Properties predicted by machine learning

* La4AgNi12 [#229]: ML-r2SCAN interband imaginary permittivity ε″ at 1.25 eV 29.2